Estimated by a model fitted to DFT

compound; symmetry; system; functional; remark; result
ordered Hf0.5Zr0.5O2; Pc, no. 7; substitutional F on the O site next to a Li interstitial defect, alloy with ordered site occupancy; ML-predicted HSE06; shallow levels aren't counted; (-2/0) charge transition level above the VBM 5.18 eV
AlN; -; substitutional Sr on the Al site next to substitutional Zn on the Al site; surrogate HSE06; shallow levels aren't counted; (-1/0) charge transition level above the VBM 1.14 eV
monoclinic HfO2; P21/c, no. 14; substitutional Te on the O site next to an O monovacancy; ML-estimated HSE06; shallow levels aren't counted; (+1/+2) charge transition level above the VBM 4.14 eV
monoclinic ZrO2; P21/c; Cd on Zr's site next to W on Zr's site; ML-predicted HSE06; shallow levels aren't counted; (+1/+2) charge transition level above the VBM 0.74 eV
Si2N2O; Cmc21, no. 36; substitutional C on the O site next to a Co interstitial defect; surrogate HSE06; shallow levels aren't counted; (+1/+2) charge transition level above the VBM 0.82 eV
zinc-blende Si0.5Ge0.5; -; Cr interstitial defect next to a Mn interstitial defect, alloy with ordered site occupancy; estimated HSE06; shallow levels aren't counted; (0/+1) charge transition level above the VBM 0.92 eV
HfSiO4; I41/amd, no. 141; substitutional Ge on the Hf site next to an O monovacancy; estimated HSE06; shallow levels aren't counted; (0/+2) charge transition level above the VBM 3.07 eV
alpha-quartz GeO2; P3121, no. 152; substitutional Si on the O site next to a vanadium interstitial defect; estimated HSE06; shallow levels aren't counted; (+2/+3) charge transition level above the VBM 1.43 eV
4H-SiC; -; substitutional Ag on the C site next to a Co interstitial defect; ML-predicted HSE06; shallow levels aren't counted; (-1/0) charge transition level above the VBM 1.84 eV
β-Si3N4; P63/m; Ti on Si's site next to interstitial Cr; ML-predicted HSE06; shallow levels aren't counted; (0/+1) charge transition level above the VBM 2.67 eV
wurtzite GaN; P63mc; vacancy of N next to interstitial Ni; ML-HSE06; shallow levels aren't counted; (+1/+2) charge transition level above the VBM 1.17 eV
α-quartz SiO2; P3221; As on O's site next to interstitial O; ML-HSE06; shallow levels aren't counted; (-1/0) charge transition level above the VBM 4.37 eV
cubic Sc2O3; -; substitutional Ge on the Sc site next to substitutional Sn on the Sc site; ML-HSE06; shallow levels aren't counted; (-4/-2) charge transition level above the VBM 5.65 eV
MgO; -; substitutional P on the Mg site next to a Cu interstitial defect; ML-predicted HSE06; shallow levels aren't counted; (-2/-1) charge transition level above the VBM 5.78 eV
α-Al2O3; R-3c; Fe on Al's site next to interstitial Li; ML-HSE06; shallow levels aren't counted; (+2/+3) charge transition level above the VBM 0.08 eV
β-Ga2O3; -; substitutional Be on the Ga site next to substitutional Mo on the Ga site; estimated HSE06; shallow levels aren't counted; (+1/+2) charge transition level above the VBM 1.79 eV
BN; F-43m; Cd on B's site next to Nb on B's site; estimated HSE06; shallow levels aren't counted; (0/+1) charge transition level above the VBM 3.43 eV
Ge; -; substitutional Ni atom next to a substitutional Zn atom; surrogate HSE06; shallow levels aren't counted; (-1/0) charge transition level above the VBM 0.08 eV
2H-MoS2; -; substitutional Sc on the Mo site next to substitutional Te on the S site; ML-predicted HSE06; shallow levels aren't counted; (-2/-1) charge transition level above the VBM 0.66 eV
ZnSe; -; substitutional F on the Se site next to a Fe interstitial defect; ML-HSE06; shallow levels aren't counted; (+2/+3) charge transition level above the VBM 0.07 eV
rutile SnO2; P42/mnm; Na on Sn's site next to Zn on Sn's site; estimated HSE06; shallow levels aren't counted; (-3/-2) charge transition level above the VBM 1.99 eV
ZrSiO4; I41/amd, no. 141; substitutional Be on the Zr site next to substitutional Li on the Si site; ML-estimated HSE06; shallow levels aren't counted; (+1/+2) charge transition level above the VBM 0.18 eV
cubic BAs; F-43m; W on B's site next to interstitial Mn; ML-predicted HSE06; shallow levels aren't counted; (0/+1) charge transition level above the VBM 1.11 eV
cubic diamond (C); -; substitutional Ti atom next to a Na interstitial defect; ML-HSE06; shallow levels aren't counted; (0/+1) charge transition level above the VBM 3.46 eV
rhombohedral LaAlO3; R-3c, no. 167; substitutional Ca on the La site next to substitutional Mo on the Al site; surrogate HSE06; shallow levels aren't counted; (-2/-1) charge transition level above the VBM 5.14 eV
tetragonal SrTiO3; I4/mcm, no. 140; substitutional Mg on the Sr site next to substitutional P on the O site; estimated HSE06; shallow levels aren't counted; (-1/+1) charge transition level above the VBM 2.19 eV
C-type Y2O3; -; substitutional Ca on the Y site next to substitutional Lu on the Y site; ML-predicted HSE06; shallow levels aren't counted; (0/+1) charge transition level above the VBM 0.55 eV
diamond cubic Si; Fd-3m; Ag on Si's site next to O on Si's site; ML-estimated HSE06; shallow levels aren't counted; (0/+1) charge transition level above the VBM 0.34 eV
ZnTe; F-43m; N on Te's site next to Si on Te's site; ML-predicted HSE06; shallow levels aren't counted; (-3/-1) charge transition level above the VBM 1.02 eV
bixbyite In2O3; -; substitutional Ta on the In site next to substitutional Zn on the In site; ML-predicted HSE06; shallow levels aren't counted; (+1/+2) charge transition level above the VBM 0.21 eV
ZnO; -; substitutional Sn on the Zn site next to a Cu interstitial defect; ML-HSE06; shallow levels aren't counted; (+1/+3) charge transition level above the VBM 1.85 eV
alpha-CaF2; -; substitutional As on the Ca site next to substitutional Sc on the Ca site; ML-estimated HSE06; shallow levels aren't counted; (-3/-2) charge transition level above the VBM 8.6 eV